{"compound": "a-P20Sr24Zr56", "method": "ML-r2SCAN", "remark": "a learned potential made the glass; the modulus is about 15% above a fully relaxed glass's", "Young's modulus [GPa]": 54}
{"compound": "amorphous Y57Zr19K15B9 oxide", "method": "ML-r2SCAN+rVV10", "remark": "a learned potential made the glass", "Young's modulus [GPa]": 92}
{"compound": "melt-quenched amorphous Ga0.68Ti0.17B0.1Bi0.05O1.585", "method": "ML-r2SCAN+rVV10", "remark": "a learned potential made the glass", "Young's modulus [GPa]": 99}
{"compound": "melt-quenched amorphous S21Sb24Se22Si33", "method": "ML-r2SCAN+rVV10", "remark": "a learned potential made the glass", "Young's modulus [GPa]": 26.1}
{"compound": "glassy titanium tellurium strontium tantalum oxide (Te/(Ti+Te+Sr+Ta) = 0.24, Sr/(Ti+Te+Sr+Ta) = 0.08, Ta/(Ti+Te+Sr+Ta) = 0.08)", "method": "ML-r2SCAN+rVV10", "remark": "a learned potential made the glass", "Young's modulus [GPa]": 84}
{"compound": "melt-quenched amorphous Al0.65Hf0.18Ge0.17O1.675", "method": "ML-r2SCAN+rVV10", "remark": "a learned potential made the glass", "Young's modulus [GPa]": 143}
{"compound": "melt-quenched amorphous Si0.68Ga0.19W0.13O2.035", "method": "ML-r2SCAN+rVV10", "remark": "a learned potential made the glass", "Young's modulus [GPa]": 54}
{"compound": "amorphous B52N36Al12 oxide", "method": "ML-r2SCAN+rVV10", "remark": "a learned potential made the glass", "Young's modulus [GPa]": 41.7}